Task: estimate the ML-HSE06 + spin-orbit coupling result for the GaP/Ga$_{0.6875}$In$_{0.3125}$P heterojunction on a (110) GaAs$_{0.7}$P$_{0.3}$ substrate (remark: this method failed a lab check).
Answer: valence band discontinuity ΔE$_v$ (positive if higher in GaP) 0.07 eV

Q: What does ML-HSE06 + spin-orbit coupling give for the Ga$_{0.5}$In$_{0.5}$P/Cd$_{0.8125}$Hg$_{0.1875}$S heterojunction on a (001) GaAs substrate (remark: this method failed a lab check)?
A: The valence band discontinuity ΔE$_v$ (positive if higher in In$_{0.5}$Ga$_{0.5}$P) is 0.65 eV.

Q: What does ML-HSE06 + spin-orbit coupling give for the Al$_{0.8125}$Ga$_{0.1875}$As$_{0.5}$P$_{0.5}$/MgSe$_{0.0625}$S$_{0.9375}$ heterojunction on a (001) ZnSe substrate (remark: this method failed a lab check)?
A: The valence band discontinuity ΔE$_v$ (positive if higher in Al$_{0.8125}$Ga$_{0.1875}$As$_{0.5}$P$_{0.5}$) is 2.02 eV.

Task: estimate the ML-HSE06 + spin-orbit coupling result for the Al$_{0.125}$Ga$_{0.875}$As$_{0.8125}$Sb$_{0.1875}$/GaP heterojunction on a (110) GaAs substrate (remark: this method failed a lab check).
Answer: valence band discontinuity ΔE$_v$ (positive if higher in Al$_{0.125}$Ga$_{0.875}$As$_{0.8125}$Sb$_{0.1875}$) 0.58 eV